These notes report only estimates from a machine-learned model of what the named methods would give, not calculations or measurements. Some random noise has been added.

The table lists the ML-estimated HSE06 defect-pair binding energy for a defect pair in Si (Fd-3m) with interstitial Pd next to a single Zn interstitial (remark: all defects neutral) as about 1.0 eV.
Our ML-estimated HSE06 estimate of the binding energy (neutral pair relative to its separate neutral parts, positive if bound) for SiGe containing Ga at a site normally held by Ge and a single Na atom replacing Si as nearest neighbours is 1.03 eV.
The ML-estimated HSE06 value of the binding energy of the added interstitial for the complex formed when an extra Pd atom between lattice sites joins a dopant-vacancy complex of composition P4V in germanium (remark: all defects neutral) is 3.0 eV.
Going by ML-estimated HSE06, the incremental interstitial binding energy for interstitial Pd held at a vacant site bordered by three C in substitutional positions in Si (Fd-3m) (remark: all defects neutral) should be 2.8 eV.
Question: For the Li-on-Ge substitution and the Al_Si substitutional defect on neighbouring sites in SiGe (F-43m) (remark: all defects neutral), what is the defect-pair binding energy in ML-estimated HSE06? Answer: 1.4 eV.
The binding energy (drop in energy from two distant neutral defects to one neutral pair) for substitutional La on the Si site next to Ti occupying one Si site in Si (Fd-3m), according to ML-estimated HSE06, is 2.6 eV.
The neutral-pair binding energy (positive when the pair is more stable than its separate neutral parts) that ML-estimated HSE06 assigns to interstitial Ag with Ag on the Ge sublattice as its nearest neighbour in SiGe (F-43m) is 1.30 eV.
The ML-estimated HSE06 value of the association energy (energy released on pairing, with all species neutral) for SiGe, ordered as zinc blende (the real alloy is random) with an interstitial F atom sitting right next to W at an interstitial site is 1.2 eV.
If ML-estimated HSE06 is used for the nearest-neighbour configuration of a single Zr interstitial and one Mn atom in an interstitial position in germanium (remark: all defects neutral), the resulting pairwise binding energy is 2.05 eV.
If ML-estimated HSE06 is used for the P2BeV complex in germanium (remark: all defects neutral), the resulting cumulative binding energy is about 3.57 eV.
